Estimated by a model fitted to DFT

film of Fm-3m Cu(100) on P63/mmc InSe(0001); ML-estimated r²SCAN+rVV10 (remark: this method failed a lab check: work of separation); work of separation: 0.8 J/m²
P63/mmc Re(10-11) on P2/c NiWO4(120); ML-estimated r²SCAN+rVV10 (remark: this method failed a lab check: work of separation); work of separation: 2.3 J/m²